Properties predicted by machine learning (not calculations).

Within ML-r²SCAN+rVV10, Ge2 Mg1 Se1 in P2₁/m, no. 11 (at 300 K) is found to have an isotopically pure lattice thermal conductivity of 7 W/m·K.
Within ML-r²SCAN+U, Bi1 O56 P16 W7 in P1̄, no. 2 (at 300 K) is found to have an isotopically pure lattice thermal conductivity of 1.4 W/m·K.
Within ML-r2SCAN meta-GGA, Mg16 S15 Sb1 in Fmm2, no. 42 is found to have an isotopically pure average lattice thermal conductivity at 300 K (r2SCAN, BTE) of 6 W/m·K.
Br1 Nd3 O4 in Cmcm, no. 63 (temperature: 300) was studied in ML-r2SCAN meta-GGA, where its isotopically pure average lattice thermal conductivity at 300 K (r2SCAN, BTE) equals 5 W/m·K.
Li1 Mg1 P1 in F4̄3m, no. 216 (temperature: 300) was studied in ML-r2SCAN meta-GGA, where its isotopically pure average lattice thermal conductivity at 300 K (r2SCAN, BTE) equals 12 W/m·K.
Se3 Sr1 Zn2 in Cc, no. 9 was studied in ML-r2SCAN meta-GGA, where its isotopically pure average lattice thermal conductivity at 300 K (r2SCAN, BTE) equals 1.0 W/m·K.
Within ML-r2SCAN meta-GGA, Mo1 N2 Zn1 in P6₃/mmc, no. 194 is found to have an isotopically pure average lattice thermal conductivity at 300 K (r2SCAN, BTE) of 15 W/m·K.
Cd1 Ge1 N2 in P2₁3, no. 198 was studied in ML-r2SCAN meta-GGA, where its isotopically pure average lattice thermal conductivity at 300 K (r2SCAN, BTE) equals 18 W/m·K.
Mg1 O2 Zn1 in P1̄, no. 2 (at 300 K) was studied in ML-r²SCAN+U, where its isotopically pure lattice thermal conductivity equals 15 W/m·K.
Hf3Cu2AgS6O24 in Imm2 was studied in ML-r2SCAN meta-GGA, where its isotopically pure average lattice thermal conductivity at 300 K (r2SCAN, BTE) equals 1.0 W/m·K.
Within ML-r²SCAN+U, Ca3 Co1 O6 Zn1 in R3̄c, no. 167 (at 300 K) is found to have an isotopically pure lattice thermal conductivity of 4 W/m·K.
Ag3RuCl6 in C2 (at 300 K) was studied in ML-r²SCAN+rVV10, where its isotopically pure lattice thermal conductivity equals 0.4 W/m·K.